Surrogate-model predictions

- ZrAl3 (001) [I4/mmm]/ScAl3 (100) [Pm-3m] interface: ML-estimated r²SCAN+rVV10 work of separation 3.35 J/m²